These calculated values have been blurred a little, so none is exact

Within approximate HSE06, the Al_Hf-La_Hf pair in polar orthorhombic HfO2 (remark: the host may rearrange around Al_Hf–La_Hf(0)) is found to have a neutral-state association energy of 1.69 eV.
Interstitial Sn atoms [0] in Ge (diamond-cubic) was studied in approximate r2SCAN (remark: The lowest form's or the saddle's largest moves, in the smaller cell and then in HSE06, add up to over 0.8 Å, so HSE06's value is less sure), where its hopping barrier for long-range diffusion (in all three dimensions) equals 1.06 eV.
A single K atom replacing Sn with substitutional In on the Sn site as its nearest neighbour in alpha-SnO was studied in approximate HSE06, where its binding energy (positive if they attract) (between neutral defects) equals 0.24 eV.
Zn_int(+2) in Si2N2O (orthorhombic) was studied in approximate r2SCAN, where its migration barrier (along [0 0 1]) equals 0.63 eV.
Within approximate HSE06, the Be_Ga-Zr_Ga pair in beta-Ga2O3 is found to have a fixed-charge binding energy (q = 0) of 0.53 eV.
The Ga_Ge-V_O pair in rutile GeO2 was studied in approximate HSE06, where its energy gain upon Ga_Ge(-1) + v_O(+2) → Ga_Ge–v_O(+1) equals 1 eV.
A nearest-neighbor pair of the calcium vacancy and sodium in place of one calcium atom in CaF2 (space group Fm-3m) was studied in approximate HSE06, where its binding energy of the pair in charge state -2 equals 0.12 eV.
Within approximate HSE06, Zn on Al's site next to a vacancy of Al in wurtzite AlN (remark: Zn_Al–v_Al can rearrange into a lower defect; v_Al can rearrange into a lower defect) is found to have a binding energy (positive if they attract) (between neutral defects) of 1.18 eV.
A complex of oxygen at a nitrogen site and oxygen replacing a nitrogen atom in h-BN (space group P63/mmc) was studied in approximate HSE06, where its binding energy, neutral complex from neutral partners equals 1.93 eV.
Sulfur substituting for silicon paired with a silicon vacancy in silicon was studied in approximate HSE06, where its association energy for S_Si(+1) + v_Si(0) → S_Si–v_Si(+1) equals 2.22 eV.
Ti on Mo's site next to a vacancy of Mo in 2H-MoS2 (space group P63/mmc) was studied in approximate HSE06 (remark: Ti_Mo–v_Mo(-3) may not be converged), where its -2/-3 level, VBM-referenced equals 1.06 eV.
The V_La-V_O complex in hexagonal La2O3 (space group P-3m1) was studied in approximate HSE06 (remark: the host may rearrange around v_La–v_O(+2); a lower state of v_La–v_O(+2) may be missing; the host may rearrange around v_La–v_O(+1)), where its transition level above valence band (+2/+1) equals 0.54 eV.
Within approximate HSE06, the nearest-neighbour configuration of the Cl_O substitutional defect and a single Cl atom replacing O in sapphire (Al2O3) is found to have a ε(+2/0) − E_V of 7.33 eV.
Within approximate HSE06, the 1NN complex of Sn at a site normally held by In with C at a site normally held by O in bixbyite In2O3 is found to have a binding energy (positive if they attract) (between neutral defects) of 0.49 eV.
F substituting for O and a single Al atom replacing Hf side by side in HfZrO4 (space group Pc) (an ordered alloy) was studied in approximate HSE06, where its stabilization energy of the pair in Al_Hf(0) + F_O(+1) → Al_Hf–F_O(+1) equals 0.01 eV.
Within approximate HSE06, the B_Si-B_Si complex in 4H-SiC is found to have a Fermi-level-dependent binding energy at mid-gap of -0.37 eV.
Within approximate HSE06, a complex of substitutional P on the Si sublattice and a F atom at an interstitial site in α-quartz SiO2 (remark: the host may rearrange around P_Si–F_i(-2); F_i can rearrange into a lower defect) is found to have a stabilization energy of the pair in P_Si(-1) + F_i(-1) → P_Si–F_i(-2) of 0.15 eV.
A complex of Sn on the Ga site and a vacant Ga site in crystalline InGaZnO4, with Ga and Zn ordered in rows was studied in approximate HSE06 (remark: the host may rearrange around Sn_Ga–v_Ga(+1)), where its +1/-2 transition level relative to the CBM (downward) equals 1.57 eV.
Cl replacing a Se atom in bulk 2H-WSe2 was studied in approximate HSE06, where its ε(+1/0) measured down from the conduction band edge equals 0.48 eV.
Within approximate HSE06, Si on the Ga sublattice and one Te atom in place of a host As atom side by side in cubic GaAs is found to have a neutral complex dissociation energy of -0.02 eV.
The La_Zr-V_O pair in zircon-type ZrSiO4 was studied in approximate HSE06, where its binding energy of the complex formed via La_Zr(-1) + v_O(0) → La_Zr–v_O(-1) equals 0.44 eV.
O occupying one P site as a nearest neighbour of a single Se atom replacing P in zinc-blende InP (space group F-43m) was studied in approximate HSE06 (remark: the host may rearrange around O_P–Se_P(0)), where its ε(+2/0) referenced to the valence band edge equals 0.61 eV.
Within approximate HSE06, diffusing Zr interstitials, q = +4 in GaN (space group P63mc) (wurtzite) (remark: In r2SCAN a form with the displaced host atom further from the guest, or the host further rearranged, lies up to 0.2 eV below the lowest compact form) is found to have a migration enthalpy (within the (0 0 1) plane) of 1.9 eV.
La in interstitial configuration, q = +3 in Si3N4 (β-phase) was studied in approximate r2SCAN, where its diffusion barrier (along [0 0 1]) equals 0.07 eV.
Ge on Zr's site next to interstitial F in monoclinic ZrO2 (space group P21/c) was studied in approximate HSE06 (remark: Ge_Zr–F_i can rearrange into a lower defect; F_i can rearrange into a lower defect), where its binding energy with the Fermi level at the conduction band's bottom equals -0.15 eV.
Within approximate HSE06, Mg occupying one Ti site directly beside a single Mg atom replacing Ti in tetragonal SrTiO3 (space group I4/mcm) (remark: sensitive to the host's soft mode; the perfect host can distort, which the reference lacks; the host may rearrange around Mg_Ti–Mg_Ti(-2)) is found to have a thermodynamic -2/-4 level above the valence band of 0.82 eV.
Within approximate HSE06, a complex of a Ge_Y substitution and a vacancy on the Y site in bixbyite Y2O3 (remark: the host may rearrange around Ge_Y–v_Y(+1)) is found to have a thermodynamic +1/-2 level above the valence band of 2.2 eV.
Within approximate HSE06, a complex of Li at a Zn site and N at a Se site in cubic ZnSe (remark: the host may rearrange around Li_Zn–N_Se(+1)) is found to have a binding energy (attraction positive) for Li_Zn(-1) + N_Se(-1) + 3 h⁺ → Li_Zn–N_Se(+1) of 0.69 eV.
K_int with charge +1 in SnO2 (rutile) was studied in approximate HSE06, where its migration barrier (along [0 0 1]) equals 0.18 eV.
Interstitially diffusing Si, q = 0 in CdTe (space group F-43m) (zinc-blende) was studied in approximate r2SCAN, where its rate-limiting migration barrier (in all three dimensions) equals 0.21 eV.
Within approximate HSE06, a Nb atom occupying a Ti site beside Al replacing a Ti atom in rutile TiO2 (remark: sensitive to the host's soft mode) is found to have a fixed-charge binding energy for Al_Ti(+1) + Nb_Ti(+1) → Al_Ti–Nb_Ti(+2) of -0.15 eV.